Surrogate-model predictions

rhombohedral Y2C(0001) grown on cubic KHgF3(100); ML-predicted r2SCAN+rVV10 (remark: this method failed a lab check: work of separation); work of separation 5.91 J/m²
FeB-type ZrGe(110) grown on cubic Nb3Sn(100); ML-predicted r2SCAN+rVV10; work of separation 3.51 J/m²